# A fitted model's guesses for known or invented materials

a-SiO<sub>2</sub>/a-HfO<sub>2</sub> (Te oxide layer) / ML-DFT-r2SCAN (remark: a learned potential made the glass; this method failed a lab check; the HfO2 is largely crystalline) / change in threshold voltage: -0.913 V
amorphous SiO<sub>2</sub>/HfO<sub>2</sub> with a mixed-oxide dipole layer (50% Cs, 50% Tm) / ML-DFT-r2SCAN (remark: a learned potential made the glass; this method failed a lab check; the HfO2 is largely crystalline) / change in threshold voltage: -1.106 V
amorphous SiO<sub>2</sub>/HfO<sub>2</sub> with a mixed-oxide dipole layer (75% V, 25% Ga) / ML-DFT-r2SCAN (remark: a learned potential made the glass; this method failed a lab check; the HfO2 is largely crystalline) / change in threshold voltage: -0.105 V
amorphous SiO2/HfO2 with an oxide layer of 75% C and 25% Y / ML-DFT-r2SCAN (remark: a learned potential made the glass; this method failed a lab check; the HfO2 is largely crystalline) / change in threshold voltage: -0.505 V
amorphous SiO2/HfO2 with an oxide layer of 75% In and 25% Pm / ML-DFT-r2SCAN (remark: a learned potential made the glass; this method failed a lab check; the HfO2 is largely crystalline) / change in threshold voltage: -0.261 V
amorphous SiO<sub>2</sub>/HfO<sub>2</sub> with a mixed-oxide dipole layer (50% Ge, 50% U) / ML-DFT-r2SCAN (remark: a learned potential made the glass; this method failed a lab check; the HfO2 is largely crystalline) / change in threshold voltage: -0.202 V
amorphous SiO2/HfO2 with an oxide layer of Pm / ML-DFT-r2SCAN (remark: a learned potential made the glass; this method failed a lab check; the HfO2 is largely crystalline) / change in threshold voltage: -0.546 V
amorphous SiO<sub>2</sub>/HfO<sub>2</sub> with a mixed-oxide dipole layer (50% Sc, 50% Zr) / ML-DFT-r2SCAN (remark: a learned potential made the glass; this method failed a lab check; the HfO2 is largely crystalline) / change in threshold voltage: -0.088 V